Surrogate-model predictions

compound  space group  system  theory  remark  result
bixbyite In2O3  Ia-3  C on O's site next to Cl on O's site  ML-HSE06  shallow levels aren't counted  +3/+1 thermodynamic level below the CBM 0.21 eV
germanium  -  nearest-neighbor pair of a Ge vacancy and substitutional Te on the Ge sublattice  ML-HSE06  shallow levels aren't counted  thermodynamic charge transition level (0/-1) from the valence band 0.23 eV
4H-SiC  -  S at a site normally held by Si next to one Cr atom in place of a host C atom  ML-estimated HSE06  shallow levels aren't counted  thermodynamic charge transition level (+1/0) from the valence band 2.3 eV
β-Ga2O3  -  one Ba atom in place of a host Ga atom and an interstitial F atom side by side  surrogate HSE06  shallow levels aren't counted  thermodynamic 0/-1 level above the valence band 1.62 eV
GeO2  -  Mo interstitial in the +1 charge state, α-quartz  ML-r2SCAN  -  energy barrier for diffusion (excluding formation) 1.03 eV
SiGe, ordered as zinc blende (the real alloy is random)  -  C on Si's site next to interstitial Ni  estimated HSE06  -  neutral complex dissociation energy 0.2 eV
zircon, ZrSiO4  -  nearest-neighbour configuration of a single C atom replacing O and a single P atom replacing Si  ML-HSE06  -  binding energy of the complex formed via C_O(-1) + P_Si(+1) → C_O–P_Si(0) 1.33 eV
α-quartz SiO2  -  Sn on Si's site next to interstitial N  ML-estimated HSE06  -  binding energy (attraction positive) for Sn_Si(0) + N_i(0) → Sn_Si–N_i(0) 0.37 eV
InGaZnO4  P2/m  complex of Zr substituting for Ga and the F interstitial at nearest-neighbour separation, an ordered alloy  ML-HSE06  -  pair binding energy (Zr_Ga(+1) + F_i(0) → Zr_Ga–F_i(+1)) 0.49 eV
monoclinic ZrO2  P21/c  Si_Zr substitution beside Lu substituting for Zr  estimated HSE06  shallow levels aren't counted  CBM-referenced depth of ε(-1/-2) 0.22 eV
β-Si3N4  -  one Se atom in place of a host N atom and C on the N sublattice on neighbouring sites  ML-estimated HSE06  shallow levels aren't counted  (0/-2) level measured from the valence band maximum 5.13 eV
C54 TiSi2  -  vacancy-assisted F on Si sites (with V_Si)  estimated r2SCAN  -  rate-limiting migration barrier 1.08 eV
anatase TiO2  -  Nb atom occupying a Ti site next to interstitial C  ML-estimated HSE06  shallow levels aren't counted  transition level above valence band (+5/+3) 2.83 eV
bulk 2H-WSe2  -  interstitial Br with charge +1  ML-predicted r2SCAN  -  diffusion barrier 1.25 eV
MgO  Fm-3m  single La atom replacing Mg immediately neighbouring an interstitial H atom  ML-estimated HSE06  shallow levels aren't counted  +2/0 ionization level above the VBM 4.2 eV
alpha-Al2O3  R-3c  Be_Al substitution beside Be substituting for Al  ML-HSE06  -  stabilization energy of the pair in Be_Al(+1) + Be_Al(+1) → Be_Al–Be_Al(+2) 0.71 eV